Predictions of a model fitted to DFT (not simulated directly)

Q: What does ML-r²SCAN give for Sc2AlSiO5N (C2)?
A: The modulus of rigidity (G) is 93 GPa.

Task: estimate the ML-RPBE result for a (151)-oriented surface of BiSn$_3$As$_4$ (#65).
Answer: WF 4.2 eV

Q: What does ML-r²SCAN with HSE06 band edges give for S on B's site in AgCd2BS4 (Pmn21) (remark: further charges may be stable)?
A: The (+/0) thermodynamic transition level above the valence band edge is 0.9 eV.

Q: What does ML-r²SCAN with HSE06 band edges give for a titanium vacancy defect in double half-Heusler InNi$_2$Ti$_2$Sb (remark: further charges may be stable)?
A: The (0/-) thermodynamic transition level above the valence band edge is 0.2 eV.

Q: What does ML-r²SCAN give for a (100)-oriented surface of Er2SnS5 (Imm2, orthorhombic) (remark: 4f levels left out)?
A: The ionization potential (IP) is 6.2 eV.

Task: estimate the ML-r²SCAN result for Bi$_2$GaNb$_4$ (#140).
Answer: Drude plasma frequency 2.7 eV

Q: What does ML-RPBE give for the (31-1) surface of Pt6Al (C2/m)?
A: The N adsorption energy (RPBE) is 0.4 eV.

Task: estimate the ML-GGA-PBEsol result for sodium trioxovanadate(V) (#161).
Answer: bulk modulus B$_0$ 76 GPa

Q: What does ML-HSE06 + spin-orbit coupling give for a GaAs/In$_{0.0625}$Al$_{0.9375}$As$_{0.75}$P$_{0.25}$ heterostructure (substrate: In$_{0.125}$Al$_{0.875}$As(110)) (remark: this method failed a lab check)?
A: The conduction band offset E$_c$(In$_{0.0625}$Al$_{0.9375}$As$_{0.75}$P$_{0.25}$) − E$_c$(GaAs) is 0.2 eV.

Q: What does ML-r²SCAN+rVV10 with HSE06 band edges give for the PtTe$_2$/single-layer phosphorene junction (remark: this method failed a lab check)?
A: The electron barrier height is 0.5 eV.

Q: What does an ML model of a learned potential give for amorphous Si-Al-O-N (cation ratio Si:Al = 85:15, N/(N+O) = 0.22)?
A: The density (d) is 2.5 g/cm3.

Q: What does ML-GGA-PBEsol give for InAl$_2$Sc$_5$Ge$_8$ (#115)?
A: The electron-phonon resistivity at 300 K is 27 μΩ·cm.

Task: estimate the ML-HSE06 + spin-orbit coupling result for a Mg$_{0.6875}$Zn$_{0.3125}$S/In$_{0.6875}$Ga$_{0.3125}$As$_{0.125}$P$_{0.875}$ heterostructure (substrate: GaAs(001)) (remark: this method failed a lab check).
Answer: valence band offset E$_v$(Zn$_{0.3125}$Mg$_{0.6875}$S) − E$_v$(In$_{0.6875}$Ga$_{0.3125}$As$_{0.125}$P$_{0.875}$) -1.8 eV

Q: What does ML-HSE give for Pd$_5$Y$_4$La (#123)?
A: The predicted energy gap is 0.0 eV.

Task: estimate the ML-evGW0 result for InNaCs$_2$Sb$_2$ (#72).
Answer: predicted energy gap 1.7 eV

Task: estimate the ML-r²SCAN result for the amorphous SiO$_2$/Mg$_3$Be interface (remark: a learned potential made the glass; this method failed a lab check).
Answer: effective workfunction Φ$_{eff}$ 3.4 eV

Task: estimate the ML-r²SCAN result for Co$_{16}$VLa$_2$ (#160).
Answer: formation energy 0.0 eV per atom

Q: What does ML-r²SCAN give for a ZrAg contact to InAlAs$_2$(001)?
A: The interfacial energy is -0.6 J m⁻².

Task: estimate the ML-r²SCAN result for Al$_{13}$Au (#12).
Answer: predicted energy gap 0.0 eV

Task: estimate the ML-r²SCAN+rVV10 result for Fm-3m Cu(100) on P6$_3$/mmc MoSe$_2$(0001) (remark: this method failed a lab check).
Answer: work of separation per unit area 1.0 J m⁻²

Q: What does ML-r²SCAN give for ScTe$_5$ (#14)?
A: The orientation-averaged linear expansion coefficient α(300 K) is 18 ×10⁻⁶ K⁻¹.

Q: What does ML-r²SCAN on a learned potential's paths give for Zn migration by the vacancy mechanism in ZnAs2 (P21/c) (path: the easiest)?
A: The migration barrier is 1.3 eV.

Q: What does ML-GW (G0W0@HSE06) give for CdGe$_3$Se$_4$ (#160)?
A: The predicted energy gap is 1.1 eV.

Task: estimate the ML-HSE result for interstitial oxygen in monoclinic rubidium molybdate (remark: further charges may be stable).
Answer: (+/0) thermodynamic transition level above the valence band edge 0.8 eV